Machine-learning estimates, not calculations

| Compound | Symmetry | Case | Functional | Result |
|---|---|---|---|---|
| zinc-blende BAs | - | interstitially diffusing Pd with charge +2 | ML-predicted r2SCAN | migration energy 1.79 eV |
| AlN | - | Hf_int carrying total charge +4, wurtzite | ML-HSE06 | migration energy 1.88 eV |
| 3C-SiC | - | diffusing W interstitials in the 0 charge state | estimated r2SCAN | migration enthalpy 2.05 eV |
| GaAs | F-43m | mobile interstitial Mn carrying total charge 0, zinc-blende | estimated HSE06 | hopping barrier for long-range diffusion 0.42 eV |
| TiO2 | - | Pd_i in charge state +3, anatase | estimated HSE06 | migration barrier 1.26 eV |